formula	symmetry	theory	sum of infrared (IR) band intensities [km/mol]
tetragonal Al2 Ge1 S1	P4̄m2	ML-r2SCAN meta-GGA	1861